# ML estimates for known or invented materials

VTiN2 (I41/amd), (105) facet by ML-r2SCAN => γ_surf 1.96 J m-2
Ge/In0.25Ga0.75As on AlAs(001) by ML-HSE06 with spin–orbit coupling (remark: this method failed a lab check) => valence band lineup (Ge measured from In0.25Ga0.75As) 0.47 eV
CoGa5B6O18 (P-3), neutral O vacancy, O-rich by ML-r2SCAN => formation enthalpy 5.21 eV
HfK2O3 (Cmc21) by ML-r2SCAN => B_0 48.8 GPa
BeBa2Ge2O7 (P-421m), at 300 K by ML-r2SCAN => lattice thermal conductivity without isotope scattering 3.5 W m-1 K-1
Ba4B6O12Te (I-43m) by ML-r2SCAN => m_h* 5.2 m0
melt-quenched amorphous Ta2O5–GeO2 (53.8 mol% Ta2O5, 46.2 mol% GeO2) by ML-r2SCAN with HSE06's shift (remark: a learned potential made the glass; this method failed a lab check) => predicted Tauc optical gap 4.87 eV
NiBi2 on GaN(000-1) by ML-r2SCAN => interfacial energy γ 1.44 J m-2